Rough figures, taken from calculations and perturbed at random

m-ZrO2, complex of a single N atom replacing O and Ti on the Zr sublattice at nearest-neighbour separation by approximate HSE06 (remark: N_O–Ti_Zr(+7) may not be converged; the host may rearrange around Ti_Zr(+2)) => binding energy (positive if they attract) (N_O(+5) + Ti_Zr(+2) → N_O–Ti_Zr(+7)) 1.03 eV
alpha-Al2O3 in R-3c, interstitial O paired with interstitial O by approximate HSE06 => charge-conserving binding energy for O_i(0) + O_i(+1) → O_i–O_i(+1) 0.12 eV
diamond, S_C-V_C complex by approximate HSE06 => binding energy of the 0 complex 9.73 eV
diamond cubic Si in Fd-3m, complex of Au in place of one Si atom and a Na atom at an interstitial site by approximate HSE06 => binding energy (positive if they attract) (Fermi level at mid-gap) 0.58 eV
bulk 2H-WS2, nearest-neighbor pair of an extra, interstitial H atom and Nb replacing a W atom by approximate HSE06 => pair binding energy for a Fermi level at the conduction band's bottom -0.22 eV
4H-SiC, pair made of a substitutional Mg impurity at the Si site and a substitutional vanadium impurity at the Si site by approximate HSE => binding energy (positive if they attract) (Mg_Si(-1) + vanadium_Si(+1) → Mg_Si–vanadium_Si(0)) 0.93 eV
zinc-blende ZnS, Na on the Zn site next to Na on the Zn site by approximate HSE06 => fixed-charge binding energy (q = 0) 1.35 eV
diamond-cubic Ge, S on Ge's site next to S on Ge's site by approximate HSE06 => binding energy when E_F lies at the valence band's top 1.61 eV
wurtzite ZnO in P63mc, nearest-neighbor pair of a Na_Zn substitution and aluminum substituting for zinc by approximate HSE06 (remark: a level of Na_Zn may be missing) => binding energy at E_F = the conduction band's bottom 0.47 eV
BN in F-43m, complex of carbon replacing a nitrogen atom and substitutional oxygen on the nitrogen sublattice by approximate HSE06 => binding energy (positive if they attract) (Fermi level at the conduction band's bottom) -0.02 eV
beta-Ga2O3, nitrogen replacing an oxygen atom beside calcium substituting for gallium by approximate HSE06 (remark: Ca_Ga–N_O(+1) has rearranged away from the named sites; the host may rearrange around Ca_Ga–N_O(+1)) => binding energy (positive if they attract) (Fermi level at mid-gap) -0.19 eV
wurtzite GaN, Ca at a site normally held by Ga as a nearest neighbour of the V_Ga defect by approximate HSE06 (remark: Ca_Ga–v_Ga can rearrange into a lower defect) => complex binding energy, Ca_Ga(-1) + v_Ga(-2) → Ca_Ga–v_Ga(-3) -0.44 eV